Machine-learning estimates, not calculations

PdCu₃(110) (Pm3̄m)/yttrium dodecaboride (110) (Fm3̄m) interface by ML-r2SCAN+rVV10 -> ideal work of separation 3.5 J/m2
yttrium disilicide (101̄1) (P6/mmm)/lutetium(101̄1) (P6₃/mmc) interface by ML-r2SCAN+rVV10 -> ideal work of separation 2.6 J/m2